The numbers that follow are not calculations or measurements: all are machine-learned estimates of what the specified method would give. Some random noise has been added.

Note that the estimated r2SCAN work of separation (relaxed separated slabs minus the joined interface, per unit area, with the impurity on its preferred side) for O-ended PdCoO2 (0001) coated with Fe (110), with 10.2 hydrogen atoms per square nanometre at the boundary (remark: not checked against measurements) is about 2.2 J m-2.
If you need the relaxed work of adhesion for Nb (110) on YF3 (010) with nitrogen at an areal density of 4.8 nm^-2 where the two meet (remark: not checked against measurements), estimated r2SCAN gives 0.60 J m-2.
For a system consisting of a defect pair of Se on the S site and interstitial O (Se<sub>S</sub>–O<sub>i</sub>) in 2H-molybdenum disulfide (#194), the estimated HSE06 pairing energy for neutral pair from neutral constituents (isolated defects minus complex) is 0.1 eV.
With the estimated HSE06 functional, the trapping energy (energy released when the neutral cluster binds one more neutral interstitial) for the defect in diamond-cubic Ge (Fd-3m) made by adding the Au_i defect to the Mg4V complex works out to about 3.95 eV.
Based on estimated HSE06, the association energy (neutral pair from neutral constituents, energy cost of separating the pair) for a Zr vacancy paired with Ge incorporated on the Zr sublattice (V(Zr)–Ge(Zr)) in ordered Hf0.5Zr0.5O2 (Pc, ordered alloy phase) is estimated at 0.0 eV.
Note that the estimated HSE06 interstitial-to-cluster binding energy for α-germanium containing the Ta_i defect attached to a dopant-vacancy complex of composition C2V (remark: all defects neutral) is 5.6 eV.
